Surrogate-model predictions for materials that may not exist

Compound & Symmetry & Case & Functional & Remark & Result \\
\hline
CdInGaO4 & Cmcm & Co on Ga's site & ML-DD-RSH-CAM & further charges may be stable & (0/-1) level relative to the valence band maximum 2.61 eV \\
amorphous Ga$_{0.26}$Si$_{0.15}$S$_{0.59}$ & - & - & ML-r²SCAN+D3 & a learned potential made the glass & formation energy -0.64 eV/atom \\
ScMg$_{2}$Pt$_{3}$ intermetallic & No. 123 & - & ML-DFT-r2SCAN & - & B$_{0}$ 135 GPa \\
GaAs/GaAs$_{0.8125}$P$_{0.0625}$Sb$_{0.125}$ heterojunction, coherently strained to (001)-oriented GaAs & - & - & ML-HSE06+SOC & this method failed a lab check & barrier height for holes going from GaAs to GaAs$_{0.8125}$P$_{0.0625}$Sb$_{0.125}$ -0.19 eV \\
GaNbO$_{3}$ (gallium niobium oxide) & No. 14 & - & ML-DFT-r2SCAN & - & hole effective mass m$_{p}$* 0.92 m₀ \\
SrGe$_{2}$ (strontium germanide) & No. 164 & (21$\bar{3}$0)-oriented surface & ML-RPBE & - & energy of sulfur adsorption with the revised Perdew–Burke–Ernzerhof (RPBE) functional -1.31 eV \\
SrGd$_{2}$HfO$_{6}$ (strontium gadolinium hafnium oxide) & No. 36 & - & ML-r²SCAN and HSE06 & - & electronic contribution to the dielectric constant 3.65 \\
LuBiCd$_{2}$O$_{6}$ (lutetium bismuth cadmium oxide) & No. 148 & antisite Bi on the Cd sublattice (BiCd), at the chemical potential limit most favorable to the defect & ML-r²SCAN with HSE06 band edges & further charges may be stable & defect formation energy E^f for a mid-gap Fermi level -0.61 eV \\
amorphous Hf$_{0.62}$Al$_{0.3}$Zr$_{0.08}$O$_{1.85}$ & - & - & ML-r²SCAN+rVV10 & a learned potential made the glass & formation energy -3.59 eV/atom \\
Co$_{8}$Zn$_{4}$Ga$_{3}$Ge (cobalt zinc gallium germanide) & No. 12 & - & ML-DFT-r2SCAN & - & B$_{0}$ 157 GPa \\
C6H6NiN8O4 & P21/c & (10-1) surface, from the bulk band edges & ML-r²SCAN+rVV10 & - & ionization potential 6.27 eV \\
amorphous Si69Mg31 oxide & - & - & ML-DFT-HSE06 & a learned potential made the glass & predicted gap with tail states 5.53 eV \\
YPt$_{2}$ on GaN(10$\bar{1}$0) & - & - & ML-r²SCAN with HSE06 band edges & this method failed a lab check & Schottky barrier Φ$_{n}$ 1.44 eV \\
BeMo$_{6}$Se$_{8}$ (beryllium molybdenum selenide) & No. 148 & (11$\bar{2}$0)-oriented surface & ML-DFT-r2SCAN & - & specific surface energy 0.36 J/m^2 \\
Li$_{2}$Zn$_{3}$Si$_{2}$ (lithium zinc silicide) & No. 160 & - & ML-DFT-r2SCAN & - & isotopically pure average lattice thermal conductivity at room temperature (r2SCAN, BTE) 3.11 W m⁻¹ K⁻¹ \\
Rb$_{2}$BiInSe$_{4}$ (rubidium bismuth indium selenide) & No. 13 & - & ML-DFT-r2SCAN & without LO-TO splitting & ω$_{max}$(Γ) 193 cm⁻¹ \\
AgMg$_{3}$InS$_{5}$ (silver magnesium indium sulfide) & No. 1 & - & ML-DFT-r2SCAN & - & electron effective mass m* 0.29 m₀ \\
Ta$_{3}$Ge$_{2}$ (tantalum germanide) & No. 127 & - & ML-DFT-PBEsol & - & modulus of rigidity 98 GPa \\
Y$_{7}$VNi$_{8}$As$_{8}$ (yttrium vanadium nickel arsenide) & No. 6 & - & ML-DFT-r2SCAN & - & predicted E$_{gap}$ 0.00 eV \\
β-Al$_{1.25}$Ga$_{0.75}$O$_{3}$/β-Al$_{0.75}$In$_{0.25}$GaO$_{3}$ heterojunction, coherently strained to (010)-oriented β-Al$_{1.5}$In$_{0.25}$Ga$_{0.25}$O$_{3}$ & - & - & an ML model of a dielectric-dependent hybrid+SOC & this method failed a lab check & barrier height for electrons going from β-Al$_{1.25}$Ga$_{0.75}$O$_{3}$ to β-Al$_{0.75}$In$_{0.25}$GaO$_{3}$ -0.85 eV \\
LaCo2Ge2 & I4/mmm & (001) surface & ML-DFT-r2SCAN & - & specific surface energy 1.26 J/m^2 \\
amorphous Ga$_{0.06}$Sb$_{0.46}$Te$_{0.12}$Se$_{0.36}$ & - & - & ML-r²SCAN+rVV10 & a learned potential made the glass & E-modulus 23.5 GPa \\
NiHfSnS$_{3}$ (nickel hafnium tin sulfide) & No. 63 & - & ML-r²SCAN and r²SCAN+rVV10 & - & ε(0) 52.3 \\
YSi$_{3}$ (yttrium silicide) & No. 63 & (111)-oriented surface & ML-DFT-r2SCAN & - & work function Φ 3.87 eV \\